Estimates for ideal, clean interfaces

## Bi(0001) on HfIr3(100)
ML-estimated r2SCAN+rVV10 results
work of separation: 2.76 J m⁻²

## Mo3Ga(110) on Zn(0001)
ML-estimated r2SCAN+rVV10 results
work of separation: 3.89 J m⁻²

## Cd(0001) bonded to NaCl(110)
ML-estimated r2SCAN+rVV10 results
remark: this method failed a lab check: a work of adhesion's change between two substrates
work of separation: 0.34 J m⁻²

## Pnma SnSe(100) on F-43m ZnTe(110)
ML-estimated r2SCAN+rVV10 results
work of separation: 0.26 J m⁻²

## Zn(0001) bonded to B-terminated HfB2(0001)
ML-estimated r2SCAN+rVV10 results
remark: this method has passed no lab check, and failed one on pairs that react
work of separation: 2.32 J m⁻²

## AuBr(001) on ZnTe(110)
ML-estimated r2SCAN+rVV10 results
work of separation: 0.19 J m⁻²

## TaRuSb(110) on HfSe3(001)
ML-estimated r2SCAN+rVV10 results
work of separation: 1.43 J m⁻²

## Cu(111) on TiRe(110)
ML-estimated r2SCAN+rVV10 results
work of separation: 4.25 J m⁻²

## Cu3Al(100) on MoSe2(0001)
ML-estimated r2SCAN+rVV10 results
remark: this method failed a lab check: work of separation
work of separation: 0.57 J m⁻²

## Zn(0001) on TaSi2(10-11)
ML-estimated r2SCAN+rVV10 results
work of separation: 2.09 J m⁻²

## CoGe2(110) on Tm(10-10)
ML-estimated r2SCAN+rVV10 results
work of separation: 3.6 J m⁻²

## I41md TaP(001) on P63/mmc Er(10-11)
ML-estimated r2SCAN+rVV10 results
work of separation: 3.91 J m⁻²